Surrogate-model predictions

Compound & Functional & Work of interfacial separation [J/m^2] \\
\hline
tetragonal WB(112) on cubic YSe(100) & ML-estimated r²SCAN+rVV10 & 2.09 \\